Machine-learning estimates, not calculations

- monoclinic HfO2, complex of P on the O site and an extra, interstitial Fe atom: surrogate HSE06 (remark: shallow levels aren't counted) E_C − ε(+8/+7) 4.73 eV
- 3C-SiC, nearest-neighbor pair of a manganese interstitial and a C_Si substitution: surrogate HSE06 (remark: shallow levels aren't counted) energy of the +3/+2 transition below the conduction band bottom 1.94 eV